Estimates, from a fitted model

Columns: ML-estimated lattice thermal conductivity [W/(m K)]; ML-estimated compression modulus [GPa]; ML-estimated formation enthalpy per atom [eV per atom]; ML-estimated hardness [GPa]; ML-estimated volume per atom [Å³]
BaAg₂Te₂ is 0.498, 39.2, -0.88, 0.9, 30
NLa₀.₅₇Bi₁.₂₁₅P₀.₁₃₅ is 1.52, 56, -0.56, 2.4, 23
Au₃AsS₃ is 0.87, 29.5, -0.10, 1.2, 21
Sr₃Al₄Ge₈ is 5.1, 60, -0.43, 4.3, 23
Cu₀.₀₁Bi₁.₄As₀.₆S₃ is 0.80, 32.0, -0.27, 1.0, 24
TbCd₂Sb₂ is 1.79, 50, -0.53, 2.0, 28
Ce0.9009Hf0.0091Fe4Sb11.97 is 1.53, 90, -0.23, 4.4, 22
Cs₄SnS₄ is 0.475, 15.7, -1.29, 0.9, 37
Bi₂ZnTe₄ is 0.72, 33.0, -0.29, 1.0, 32
CsGeS3 is 0.92, 13.0, -0.90, 1.1, 30
PrIr₀.₈₉Co₀.₈₉As₂ is 3.71, 105, -0.83, 5.3, 17.9
CrP₀.₁₄Sb₀.₈₆ is 4.17, 89, -0.11, 5.4, 18.6
CaSb₂Hg₂ is 0.80, 45.1, -0.39, 1.2, 28
Ce₀.₉₁Os₄As₁₁.₉₃P₀.₀₄ is 4.41, 142, -0.43, 9, 18.1
RbReO₃F is 1.00, 20.5, -2.07, 2.3, 17.8
tetragonal EuMnSb₂ (I4/mmm) is 1.99, 38.6, -0.72, 1.9, 27